Q: What does ML-r2SCAN with HSE06's shift give for a-(Nb2O5)0.266(ZrO2)0.329(SiO2)0.203(PbO)0.203 (remark: a learned potential made the glass; this method failed a lab check)?
A: The estimated Tauc bandgap Eg is 4.18 eV.

Task: estimate the ML-r2SCAN with HSE06's shift result for amorphous Hf43Ti34Al14Zr9 oxide (remark: a learned potential made the glass; this method failed a lab check).
Answer: estimated Tauc bandgap Eg 4.30 eV